Estimates for ideal, clean interfaces

ML-r2SCAN+rVV10 predicts that CaZrO3(100) [Pnma] deposited on Ba3V2O8(01-12) [R-3m] has a W_sep of 1.16 J/m².